{"formula": "orthorhombic BaRhP", "sg": "Pnma", "xc": "ML-DFT-r2SCAN", "bulk over shear modulus": 2.5}
{"formula": "tetragonal CoGePd", "sg": "I4mm", "xc": "ML-DFT-r2SCAN", "absorption of a small sphere in water (700 to 1350 nm) [μm²/μm³]": 4.7}
{"formula": "monoclinic LaDyO2S", "sg": "P2_1/m", "xc": "ML-r2SCAN shifted to the HSE06 gap+SOC", "Abbe number": 25}
{"formula": "triclinic Ca6Hf6CrWN16", "sg": "P-1", "xc": "ML-r2SCAN+SOC", "r2SCAN gap with the coupling [eV]": 0.7}
{"formula": "La2CoZnP", "sg": "P3m1", "xc": "ML-DFT-r2SCAN", "resistivity times mean free path [×10⁻¹⁶ Ω m²]": 31}
{"formula": "monoclinic Y4TeSbSe2", "sg": "P2/m", "xc": "ML-r2SCAN+rVV10", "elastic constant (C66) [GPa]": 44}
{"formula": "CuOsO3", "sg": "R-3c", "xc": "ML-r2SCAN+U", "lead of parallel spins over the best other order [meV per magnetic atom]": -27}
{"formula": "H-terminated diamond(111) covered by NbNi3", "xc": "ML-r2SCAN with HSE06 band edges", "remark": "this method failed a lab check", "hole barrier [eV]": 0.7}